Estimated by a model fitted to DFT

## hexagonal AlN(10-10) with an orthorhombic BaBr2(101) overlayer
surrogate r2SCAN+rVV10 results
work of separation: 0.94 J/m²

## orthorhombic ScSi(010) with a tetragonal Pt3Ge(211) overlayer
surrogate r2SCAN+rVV10 results
work of separation: 3.67 J/m²

## P-4m2 InGaSb2(001) [zincblende (100)] on P4/nmm PrOBr(001)
surrogate r2SCAN+rVV10 results
work of separation: 0.19 J/m²

## tetragonal AgYTe2(001) with a cubic LiCl(100) overlayer
surrogate r2SCAN+rVV10 results
work of separation: 0.37 J/m²

## CuAl2-type Ta2Si(101) with a Hf(0001) overlayer
surrogate r2SCAN+rVV10 results
remark: this method has passed no lab check, and failed one on pairs that react
work of separation: 4.18 J/m²

## tetragonal CuAu(001) with a MAX-phase Ti2AlN(0001) overlayer
surrogate r2SCAN+rVV10 results
work of separation: 4.36 J/m²

## monoclinic TiS3(10-1) with a cubic CoSi(100) overlayer
surrogate r2SCAN+rVV10 results
remark: this method failed a lab check: work of separation
work of separation: 1.15 J/m²

## cubic Co2MnSi(111) with a fcc Rh(111) overlayer
surrogate r2SCAN+rVV10 results
work of separation: 4.76 J/m²

## C15 NdMg2(111) with a hexagonal MgB2(0001) overlayer
surrogate r2SCAN+rVV10 results
work of separation: 4.05 J/m²

## B-terminated rhombohedral MoB2-type MoB2(0001) with a Pb(111) overlayer
surrogate r2SCAN+rVV10 results
remark: this method has passed no lab check, and failed one on pairs that react
work of separation: 1.52 J/m²

## rhombohedral AlF3(10-11) with a cubic Ir(111) overlayer
surrogate r2SCAN+rVV10 results
remark: this method failed a lab check: work of separation
work of separation: 0.57 J/m²

## tetragonal TiAlN2(001) [rock salt (100)] with an α-Pt2Si(101) overlayer
surrogate r2SCAN+rVV10 results
work of separation: 2.56 J/m²

## hexagonal NbB2(11-20) with a hexagonal La(0001) overlayer
surrogate r2SCAN+rVV10 results
work of separation: 3.43 J/m²

## cubic KHgF3(110) with a TiO2(110) (P42/mnm) overlayer
surrogate r2SCAN+rVV10 results
work of separation: 1.31 J/m²

## rhombohedral KDyS2(10-14) with an orthorhombic Ca2SiO4(100) overlayer
surrogate r2SCAN+rVV10 results
work of separation: 0.85 J/m²

## γ′-Cu3Al(021) with a tetragonal YB4(110) overlayer
surrogate r2SCAN+rVV10 results
work of separation: 3.03 J/m²